{"compound": "Al2SnO5", "space_group": "Pnnm, #58", "system": "Al interstitial, growth conditions most conducive to defect formation", "method": "ML-r2SCAN with HSE06 band edges", "remark": "further charges may be stable", "ΔH_f (E_F = E_VBM + E_g/2) [eV]": 0.99}